Please note that all values here are machine-learned estimates of the indicated method's results, not actual calculations or measurements. Some random noise has been added.

With ML-estimated HSE, the binding energy (positive if they attract) (between neutral defects) for a pair made of Al at the La position and Cl at the O position in A-La2O3 is about 0.7 eV.
For reference, the ML-estimated HSE association energy for neutral defects (isolated defects minus complex) for a pair made of a Li interstitial defect and a missing Sn atom (Liᵢ–v_Sn) in α-stannous oxide (P4/nmm) is 2.3 eV.
For the binding energy (positive if they attract) (between neutral defects) of Sb$_{Ga}$–Sc$_{Ga}$ in gallium(III) arsenide, ML-estimated HSE yields 0.7 eV.
Using ML-estimated HSE, we find that the pair binding energy (positive if bound) for neutral defects for Bi on As's site next to Te on As's site in zinc-blende GaAs (F-43m) is 0.7 eV.
Property: pair binding energy (neutral defects, positive if bound); system: Ca(Ti)–Li(Ti) in tetragonal SrTiO₃; ML-estimated HSE value: -0.3 eV.
With exchange and correlation described by ML-estimated HSE, the binding energy of the complex (neutral defects, > 0 is attractive) for the Li_i-W_Si complex in 4H-silicon carbide (No. 186) is about 2.58 eV.
For interstitial Cr next to interstitial N in MgO (Fm-3m), the ML-estimated HSE pair binding energy for neutral defects (positive if bound) is 6.9 eV.
Here the complex binding energy (neutral pair from neutral constituents, positive means attraction) for Y on Zn's site next to Y on Zn's site in ZnTe (F-43m) is given by ML-estimated HSE as 0.2 eV.
Modelling the V_{Zn}-Sc_{i} associate in cubic ZnTe with ML-estimated HSE, one finds that the binding energy (positive if they attract) (between neutral defects) is 4.0 eV.
